Machine-learning estimates, not calculations

Compound	Symmetry	System	Method	Result
4H-SiC	-	N on C's site next to interstitial Be	ML-estimated HSE06	binding energy (attraction positive) for N_C(+1) + Be_i(0) → N_C–Be_i(+1) 0.39 eV
wurtzite GaN	-	Ge_Ga-P_Ga pair	ML-estimated HSE06	binding energy of the neutral pair 0.27 eV
zinc-blende GaP	F-43m	Zn_Ga-Na_i complex	ML-estimated HSE06	binding energy (positive if they attract) (Fermi level at mid-gap) 0.5 eV
diamond-cubic Ge	Fd-3m	Si on Ge's site next to interstitial Cl	ML-HSE06	neutral complex dissociation energy 0.22 eV
fluorite CaF2	-	Mg_Ca substitutional defect as a nearest neighbour of Sb on the Ca sublattice	surrogate HSE06	binding energy associated with Mg_Ca(0) + Sb_Ca(-3) → Mg_Ca–Sb_Ca(-3) 0.4 eV
rock-salt MgO	-	Al_Mg-Te_O complex	surrogate HSE06	complex binding energy for total charge +5 -0.87 eV
BN	F-43m	Ti on B's site next to interstitial C	ML-estimated HSE06	binding energy when E_F lies at the conduction band's bottom 1.76 eV
In0.5Ga0.5As, with In and Ga in alternate (001) planes (the real alloy is mostly random)	-	In_i defect immediately neighbouring Sn on the In sublattice	ML-estimated HSE06	binding energy of the 0 complex -0.05 eV
hafnon (HfSiO4)	-	complex of the Lu-on-Si substitution and one Ga atom in place of a host Si atom at nearest-neighbour separation	surrogate HSE06	complex binding energy for total charge -1 0.18 eV
β-Si3N4	P63/m	first-neighbour pair formed by C at a site normally held by N and the Se_N substitutional defect	surrogate HSE06	binding energy (positive if they attract) (between neutral defects) 3.61 eV
baddeleyite-type HfO2	-	Ag on Hf's site next to Si on Hf's site	ML-HSE06	stabilization energy of the pair in Ag_Hf(0) + Si_Hf(0) → Ag_Hf–Si_Hf(0) 1.13 eV
Si2N2O	Cmc21	Cd substituting for Si next to S replacing an O atom	ML-predicted HSE06	binding energy of the neutral pair 2.49 eV
cubic BAs	F-43m	Se_As substitution next to a Fe atom at an interstitial site	ML-estimated HSE06	binding energy of the -1 complex 0.52 eV
2H-MoS2	P63/mmc	Ge_Mo-V_S pair	surrogate HSE06	binding energy when E_F lies at the conduction band's bottom 0.02 eV
diamond cubic Si	-	Bi replacing a Si atom next to a Cu atom at an interstitial site	ML-HSE06	binding energy (positive if they attract) (between neutral defects) 0.31 eV
quartz (SiO2)	P3221	Na substituting for Si next to a Sb atom occupying a Si site	ML-estimated HSE06	fixed-charge binding energy (q = -1) 2.32 eV
zinc-blende InP	F-43m	substitutional Zr on the In sublattice next to a P vacancy	ML-estimated HSE06	defect-pair binding energy for Zr_In(+1) + v_P(+1) → Zr_In–v_P(+2) -0.23 eV
α-Al2O3	-	Sn on Al's site next to interstitial Li	ML-estimated HSE06	binding energy (positive if they attract) (between neutral defects) 3.23 eV
wurtzite ZnO	-	single Ni interstitial as a nearest neighbour of C at a site normally held by O	surrogate HSE06	Fermi-level-dependent binding energy at the valence band's top -1.38 eV
2H-WSe2	-	first-neighbour pair formed by Ta at a site normally held by W and a single Ti atom replacing W	ML-predicted HSE06	binding energy, neutral complex from neutral partners 0.09 eV
monoclinic ZrO2	P21/c	Ba occupying one Zr site and substitutional W on the Zr site side by side	estimated HSE06	binding energy in the neutral charge state 4.46 eV
zinc-blende GaAs	F-43m	complex of Be on the Ga site and Re at a Ga site	estimated HSE06	complex binding energy for total charge +1 0.47 eV
bixbyite In2O3	Ia-3	Si_In-Ti_In pair	ML-estimated HSE06	pair binding energy for a Fermi level at mid-gap -0.03 eV
zinc-blende SiGe	-	Se on Ge's site next to interstitial F, an ordered alloy	ML-estimated HSE06	binding energy (positive if they attract) (Fermi level at the valence band's top) 0.31 eV